compound; space group; system; functional; remark; result
Bi2GeTe4(0001) covered by ZrAl3(001); -; -; ML-r²SCAN+rVV10; this method failed a lab check; work of separation 1.07 J/m²
amorphous SnGaZnInOx (Sn:Ga:Zn:In = 74:13:7:6); -; -; ML-r²SCAN+rVV10; a learned potential made the glass; formation energy -1.76 eV/atom
tin; #166; dilute Ni solute; ML-r²SCAN+rVV10; -; heat of solution from its element 1.11 eV
Bi4Nb9O18; #2; -; ML-PBEsol; -; shear modulus 42.7 GPa
InP–In0.375Ga0.625As0.3125Sb0.6875 heterointerface, (001) orientation, at the in-plane lattice constant of InP; -; -; ML-HSE06 + SOC; this method failed a lab check; hole barrier from the first layer into the second -1.16 eV
FeNb3O9; #11; Fe and Nb on each other's sites, charge: 0; ML-r2SCAN; -; energy to exchange two nearby atoms 1.04 eV
Hf3SnO8; #1; -; ML-HSE06; -; estimated band gap 5.34 eV
Na2Ta2V3MoO14; #8; -; ML-r²SCAN+U; -; bulk modulus 145 GPa